These calculated values have been blurred a little, so none is exact

α-quartz SiO2, complex of a vacancy left by a missing O atom and P substituting for Si at nearest-neighbour separation by approximate HSE06 (remark: P_Si–v_O(+3) may not be converged; the host may rearrange around P_Si–v_O(+2)) → energy of the +3/+2 transition below the conduction band bottom 7.1 eV
bulk 2H-WS2, 1NN complex of Cl on the S sublattice with one H atom in an interstitial position by approximate HSE06 → defect-pair binding energy for Cl_S(0) + H_i(0) → Cl_S–H_i(0) 1.09 eV
polar orthorhombic HfO2, nearest-neighbor pair of a C_O substitution and C replacing an O atom by approximate HSE06 (remark: the host may rearrange around C_O–C_O(+6); C_O–C_O(+6) may not be converged; C_O–C_O(+4) may not be converged; a level of C_O–C_O may be missing) → E_C − ε(+6/+4) 4.35 eV
wurtzite GaN, zinc on the gallium site beside calcium substituting for gallium by approximate HSE06 (remark: the host may rearrange around Ca_Ga–Zn_Ga(+1)) → distance of the +1/-1 level below the conduction band 2.54 eV
beta-Si3N4, complex of Ge substituting for Si and substitutional Si on the N sublattice by approximate HSE06 (remark: Ge_Si–Si_N can rearrange into a lower defect) → binding energy of the +3 complex 3.13 eV
diamond cubic Si, Pt atom occupying a Si site next to a H atom at an interstitial site by approximate HSE06 → binding energy (positive if they attract) (Fermi level at the valence band's top) 0.68 eV
cuprite Cu2O, H_i interstitial beside the O vacancy by approximate HSE06 (remark: the atom fills the vacancy) → +1/-1 level, VBM-referenced 1.72 eV
α-Al2O3, single O vacancy paired with Ca at a site normally held by Al at nearest-neighbour distance by approximate HSE06 → +1/0 level relative to the VBM 4.15 eV
rock-salt MgO, F on O's site next to a vacancy of O by approximate HSE06 → energy released by the reaction F_O(+1) + v_O(0) → F_O–v_O(+1) -0.13 eV
InGaZnO4 (P2/m), mobile interstitial Fe in the +3 charge state, ordered crystalline, unpaired electrons: 5 by approximate HSE06 → hopping barrier for long-range diffusion (along [0 1 0]) 1.54 eV
monoclinic ZrO2 (P21/c), Ga atom occupying a Zr site next to substitutional La on the Zr sublattice by approximate HSE06 (remark: the host may rearrange around Ga_Zr–La_Zr(+1); a lower state of Ga_Zr–La_Zr(+1) may be missing; the host may rearrange around Ga_Zr–La_Zr(0)) → E(+1/0) − E_VBM 0.16 eV
Hf0.5Zr0.5O2 in hafnia's polar orthorhombic form, with Hf and Zr in alternate (001) planes, diffusing In interstitials in the +3 charge state by approximate r2SCAN (remark: r2SCAN's barrier changed by +0.40 eV from the smaller supercell to the larger, so it may not be converged in the cell's size) → migration barrier (along [1 0 0]) 1.88 eV